Surrogate-model predictions

formula; symmetry; system; theory; remark; result
alpha-quartz SiO2; -; extra Cu atom between lattice sites paired with Mg occupying one Si site at nearest-neighbour distance; surrogate HSE06; shallow levels aren't counted; thermodynamic charge transition level (+2/+1) from the valence band 0.37 eV
rock-salt MgO; -; nearest-neighbor pair of S at an O site and Hf substituting for Mg; ML-predicted HSE06; -; Fermi-level-dependent binding energy at mid-gap 0.07 eV
ZrO2; P42/nmc; Zn in interstitial configuration carrying total charge +2, tetragonal; surrogate r2SCAN; -; migration energy 1.71 eV
baddeleyite-type HfO2; -; La substituting for Hf paired with P at a Hf site; surrogate HSE06; -; binding energy (attraction positive) for La_Hf(-1) + P_Hf(-1) → La_Hf–P_Hf(-2) 0.3 eV
4H-SiC; -; Cl on C's site next to Pt on C's site; estimated HSE06; -; binding energy (positive if they attract) (Cl_C(0) + Pt_C(-1) → Cl_C–Pt_C(-1)) 1.43 eV
α-quartz GeO2; -; interstitial F atom as a nearest neighbour of the C_O substitutional defect; surrogate HSE06; -; charge-conserving binding energy for C_O(+2) + F_i(0) → C_O–F_i(+2) 3.38 eV
beta-Si₃N₄; No. 176; complex of Sc substituting for Si and a vanadium interstitial defect; estimated HSE06; shallow levels aren't counted; (-/2-) thermodynamic transition level above the valence band edge 5.35 eV
HfSiO4; I41/amd; V_O-V_O pair; ML-estimated HSE06; shallow levels aren't counted; transition level above valence band (-2/-3) 6.59 eV
C-type Y2O3; -; nearest-neighbor pair of a H interstitial and substitutional Zn on the Y sublattice; surrogate HSE06; -; binding energy (attraction positive) for Zn_Y(+1) + H_i(+1) → Zn_Y–H_i(+2) 0.38 eV
diamond-cubic Ge; Fd-3m; K on Ge's site next to interstitial Be; estimated HSE06; -; binding energy for K_Ge(-1) + Be_i(+2) → K_Ge–Be_i(+1) 1.6 eV
wurtzite GaN; -; Cu interstitial as a nearest neighbour of O on the N sublattice; ML-HSE06; -; complex binding energy for total charge +2 -0.47 eV
α-Al2O3; -; Nb-on-Al substitution paired with an extra O atom between lattice sites at nearest-neighbour distance; estimated HSE06; -; fixed-charge binding energy (q = +2) 0.34 eV
rutile SnO2; P42/mnm; Sb_Sn-F_i complex; estimated HSE06; shallow levels aren't counted; ε(+1/0) referenced to the valence band edge 0.52 eV
BN; F-43m; nearest-neighbor pair of a Sc_B substitution and Ga substituting for N; ML-HSE06; -; binding energy with pair and constituents neutral 0.52 eV
bixbyite Sc2O3; -; extra Be atom between lattice sites in the first coordination shell of the Sr-on-Sc substitution; ML-estimated HSE06; -; binding energy (positive if they attract) (between neutral defects) 4 eV
zircon, ZrSiO4; -; interstitial N atom immediately neighbouring Mg substituting for Zr; ML-predicted HSE06; -; pair binding energy for a Fermi level at mid-gap 0.88 eV
β-gallia; -; substitutional carbon on the gallium site neighboring the vanadium interstitial; ML-HSE06; -; binding energy of the complex for C_Ga^{+} + vanadium_i^{+} ⇌ (C_Ga–vanadium_i)^{2+} (positive means attraction) 1.19 eV
silicon; -; Ag on Si's site next to As on Si's site; ML-HSE06; shallow levels aren't counted; transition level above valence band (+1/0) 0.32 eV
InGaZnO4; P2/m; migration of interstitial S, ordered crystalline, charge -2; ML-predicted HSE06; -; rate-limiting migration barrier 1.24 eV
In0.5Ga0.5As, with In and Ga in alternate (001) planes (the real alloy is mostly random); -; substitutional Sc on the Ga site immediately neighbouring B substituting for In; ML-estimated HSE06; -; complex binding energy with E_F at mid-gap 0.17 eV
molybdenite (MoS2); P63/mmc; single Ga atom replacing Mo with Lu substituting for Mo as its nearest neighbour; ML-estimated HSE06; shallow levels aren't counted; ε(-1/-2) − E_V 0.68 eV
AlN; -; interstitial C atom carrying total charge 0, wurtzite; surrogate r2SCAN; -; kinetic barrier to long-range diffusion 1.84 eV
HfZrO4; Pc; V_Hf-O_i complex, an ordered alloy; ML-estimated HSE06; -; charge-neutral pair binding energy 2.2 eV
bcc Mo; -; vacancy-assisted Br on Mo sites (with V_Mo); ML-estimated r2SCAN; -; long-range migration barrier 1.5 eV